Within ML-r2SCAN+rVV10, triclinic B₈H₅N₅ (space group P1̄) is found to have a hydrostatic pressure coefficient of the energy gap of -127 meV/GPa.

SrTaTi2N4 (space group R3m) was studied in ML-r2SCAN, where its intensity reflection coefficient at 550 nm equals 39.7 %.

Within ML-r2SCAN+rVV10, a (1 0 1)-oriented surface of tetragonal Zn₄TeSeO₂ (space group I4̄2m) (from the bulk band edges) is found to have an EA of 4.78 eV.

Within ML-r2SCAN+rVV10, orthorhombic La₃NiBi (space group Pnma) is found to have a max. plasma freq. of 1.46 eV.

Within ML-r2SCAN, rhombohedral LaSbMg₂Ag₄ (space group R3̄m) is found to have an elastic modulus c44 of 18.2 GPa.

Within ML-r2SCAN, rhombohedral Y₄MoCu₂Zn (space group R3̄m) is found to have an intensity reflection coefficient at 633 nm of 50.0 %.

Within ML-r2SCAN, EuSi (space group Cmcm) is found to have an unscreened plasma energy of the conduction electrons of 2.22 eV.

Cu2GaCa6 (space group P-31m) was studied in ML-r2SCAN+rVV10, where its elastic modulus c13 equals 17 GPa.

Within ML-r2SCAN, TaNbMo2As8 (space group Pm-3m) is found to have an incompressibility K of 156 GPa.

triclinic Tl₂ZnSnCl₆ (space group P1) was studied in ML-r2SCAN + SOC, where its spin-orbit-induced spin splitting in the conduction band equals 87.3 meV.

Within ML-DD-r2SCANH with spin-orbit coupling, monoclinic Ca₂TePb₃Se₃O₈ (space group Cc) is found to have an Eg^dir − Eg (DD-r2SCANH) of 0.060 eV.

Within ML-r2SCAN, tetragonal Sr₂Ca₂Al₅Pd₁₆Pt₂ (space group P4/mmm) is found to have an interconnect figure of merit ρλ of 23.1 ×10⁻¹⁶ Ω m².

tetragonal Sr₃Cu₂Ga (space group P4/mmm) was studied in ML-r2SCAN, where its elastic modulus (E) equals 47.9 GPa.

Within ML-r2SCAN+U, BaGaUO5 (space group C2/c) is found to have an E(VB) − E(VB−1) in the spin channel of the valence-band maximum of 1.121 eV.

Within ML-r2SCAN, orthorhombic HfPt₂Ga₂ (space group Pmmn) is found to have a luminous transmittance T_lum for a 10 nm thin film of 26.5 %.

Within ML-r2SCAN, rhombohedral NaScSe₂ (space group R3̄m) is found to have a highest Γ-point LO phonon wavenumber of 300 cm^-1.

Within ML-r2SCAN, hexagonal Mn₃Ni₃AsSi₂ (space group P6̄2m) is found to have an elastic modulus c33 of 210 GPa.

Within ML-r2SCAN, Mg3IrH5 (space group C2) (at 300 K) is found to have a lattice thermal conductivity at a grain size of 100 nm of 2.61 W m-1 K-1.

tetragonal Ga₃Ni₁₄Bi₃C₄ (space group P4/mmm) was studied in ML-r2SCAN, where its d(log moment)/d(log volume) equals 4.22.

Within ML-r2SCAN, SrAl4O7 (space group C2/c) (at 300 K) is found to have a heat-capacity-weighted anharmonic phonon linewidth as a percentage of frequency of 1.28.

orthorhombic NaGd₄S₅ (space group Pnnm) was studied in ML-r2SCAN, where its imaginary part of the dielectric constant due to interband transitions at 1.5 eV equals 5.44.

trigonal NaMg₂CoH₈ (space group P3̄m1) was studied in ML-r2SCAN, where its estimated Eg (direct) equals 2.47 eV.

Within ML-r2SCAN, tetragonal BaCuGaIn₂ (space group I4̄2m) is found to have a luminous transmittance T_lum for a 10 nm thin film of 24.4 %.

Within ML-r2SCAN+U, tetragonal Ba₁₁Sr₂Fe₃Ir₂Os₄O₃₃ (space group P4mm) is found to have an absolute DOS spin polarization at EF of 23.3 %.